Estimates, from a fitted model

For each compound: ML-estimated thermal conductivity [W/m·K]; ML-estimated enthalpy of formation [eV/atom]
Ca<sub>9</sub>Mg<sub>3</sub>Ge<sub>8</sub>O<sub>20</sub>, 2.39 -2.5
K<sub>3</sub>EuBr<sub>6</sub>, 0.99 -2.0
Ca<sub>2</sub>Zn<sub>2</sub>Sb<sub>3</sub>, 1.68 -0.68
Ir<sub>0.83</sub>Sn<sub>0.17</sub>O<sub>2</sub>, 40.7 -1.0
AlCoTeO<sub>6</sub>, 12.0 -1.8
I-42d ZnSnP0.22As1.78, 2.76 -0.25
ErSi1.336P0.334, 14.5 -0.9
Mg<sub>2</sub>Ge<sub>0.37</sub>Sn<sub>0.63</sub>, 3.97 -0.32
GaS<sub>3</sub>Y, 2.02 -1.7
NaTi<sub>3</sub>GaO<sub>8</sub>, 2.38 -2.9
Ta<sub>3.16</sub>Sb<sub>0.84</sub>, 8.1 -0.18
Ag<sub>0.74</sub>Sn<sub>0.26</sub>, 68 -0.04
Y<sub>2</sub>SnS<sub>4</sub>, 1.36 -1.8
Nb<sub>8</sub>Ir, 22.6 -0.19
MgInGaTe<sub>4</sub>, 1.52 -0.59
K<sub>2</sub>CdSe<sub>4</sub>Ge, 0.85 -0.9
F-43m ZrIrSb0.95B0.05, 6.9 -1.0
SbI<sub>5</sub>, 0.486 -0.17
Cd<sub>0.89</sub>Hg<sub>0.11</sub>Se, 2.06 -0.67
Pnma BeAl<sub>1.95</sub>Cr<sub>0.05</sub>O<sub>4</sub>, 24.2 -3.4
R3 BaSe<sub>6</sub>GeIn<sub>2</sub>, 0.55 -0.9
Fm-3m Mg<sub>2</sub>Ge<sub>0.5</sub>Si<sub>0.5</sub>, 4.00 -0.30
NbCu<sub>3</sub>Se<sub>1.64</sub>S<sub>2.36</sub>, 2.84 -0.66
Cu0.493Pd0.087In0.12Sn0.3, 45.9 -0.15
K6BaSe4, 1.49 -1.5
La2Fe0.99Sc0.01CoO6, 3.91 -2.7
NaAgSe, 0.78 -0.68
InCo<sub>3</sub>Sb, 11.9 -0.09
Cs0.4Rb0.6Cl, 0.95 -2.3
NaCdSb, 1.12 -0.38
K<sub>3</sub>NbTe<sub>4</sub>, 0.84 -0.9
P<sub>4</sub>NiSn<sub>3</sub>, 15.4 -0.20